compound	symmetry	theory	remark	result
La11Cu2	#217	ML-r2SCAN	-	plasma frequency 1.55 eV
Ca2ZrSiPbO8	#2	ML-r2SCAN and HSE06	-	static dielectric constant 17.0
Sr2DyInCu12Pd2	#216	ML-r2SCAN	-	plasma frequency 3.51 eV
Y10Ac3Te3	#189	ML-r2SCAN	-	formation energy -0.58 eV/atom
BaAcGaO4	#107	ML-HSE06	-	estimated band gap 4.56 eV
amorphous Hf0.8Si0.2O1.2 on MoTe2 monolayer	-	ML-r2SCAN with hybrid band edges	a learned potential made the glass; this method failed a lab check	electron barrier 1.87 eV
Cu(100)/ZrS3 monolayer contact	-	ML-r2SCAN+rVV10 with HSE06 band edges	this method failed a lab check	electron barrier 0.25 eV
Sr2CdO3	#62	ML-r2SCAN+rVV10	-	hole mass 2.46 m_e